According to an ML model of a dielectric-dependent hybrid with spin–orbit coupling, a β-Ga$_2$O$_3$/β-AlGaO$_3$ heterostructure on β-AlIn$_{0.25}$Ga$_{0.75}$O$_3$(010) (remark: this method failed a lab check) has an electron barrier from the first layer into the second of 1.11 eV. At the ML-r2SCAN+rVV10 with HSE06 band edges level, RbI(100) grown on Bi$_2$GeTe$_4$(0001) shows a valence offset (film less substrate) of -1.03 eV.